A fitted model's guesses (not calculations).

bilayer NiI<sub>2</sub> was studied in ML-r2SCAN+rVV10 (remark: this method failed a lab check), where its work of separation equals 0.228 J m⁻². Within ML-r2SCAN+rVV10, CsAl12V4Si4Te4Se12 [R3m] is found to have a B<sub>0</sub> of 32.9 GPa. In<sub>15.7</sub>Si<sub>12.1</sub>Sn<sub>5.1</sub>Al<sub>3.7</sub>O<sub>63.4</sub> glass was studied in ML-r2SCAN+rVV10 (remark: a learned potential made the glass), where its Young's modulus (Y) equals 96 GPa. amorphous Hf53Cu47 oxide was studied in ML-r²SCAN (remark: a learned potential made the glass), where its static relative permittivity ε<sub>r</sub> equals 17.9. a Fm-3m BaF<sub>2</sub>(111)/Cm B<sub>4</sub>C(010) heterostructure was studied in ML-r2SCAN+rVV10 with HSE06 band edges, where its VBO (BaF<sub>2</sub> relative to B<sub>4</sub>C) equals -4.71 eV. Within ML-r²SCAN, the (130) surface plane of AuPdSr [Cmcm] is found to have a work function φ of 3.10 eV. Within ML-r2SCAN+rVV10, Ta<sub>16.2</sub>Sr<sub>11.4</sub>Ti<sub>6.9</sub>O<sub>65.6</sub> glass (remark: a learned potential made the glass) is found to have a Young's modulus (Y) of 77 GPa. The (0001) surface of HfZr4NbTe2C4 [P63/mmc] was studied in ML-r²SCAN, where its surface energy equals 0.95 J m⁻². An O vacancy in C<sub>10</sub>H<sub>13</sub>NO<sub>2</sub>S [P-1] (in the growth that favours it most) was studied in ML-r2SCAN with HSE06 band edges (remark: further charges may be stable), where its ΔH<sub>f</sub> (E<sub>F</sub> = E<sub>VBM</sub> + E<sub>g</sub>/2) equals 0.42 eV. Fd-3m C(100) on Pa-3 FeS2(100) was studied in ML-r2SCAN+rVV10 with HSE06 band edges, where its VBO (C relative to FeS<sub>2</sub>) equals 0.50 eV. Within ML-r²SCAN, Bi<sub>2</sub>Ga<sub>4</sub>S<sub>9</sub> [Pbam] (remark: without LO-TO splitting) is found to have a highest phonon wavenumber at q = 0 (without LO–TO splitting) of 419 cm^-1. Within ML-r²SCAN, IrSnGe [C2/m] is found to have an unscreened plasma frequency of 4.65 eV. Within ML-r²SCAN, CoCu<sub>3</sub> [I4/mmm] is found to have an unscreened plasma frequency of 5.66 eV. Within ML-r²SCAN, S7IrGe8 [P-1] is found to have a shear modulus of 27.3 GPa. Within ML-r2SCAN+rVV10, GeSbTe2Pt4 [Pmc21] is found to have an unscreened plasma frequency of 4.23 eV. Within ML-r2SCAN+rVV10, without spin-orbit coupling, averaged at 300 K, over all directions, Bi<sub>3</sub>InNb<sub>4</sub>O<sub>16</sub> [P2] is found to have an avg. m<sub>h</sub>* of 1.96 m_0.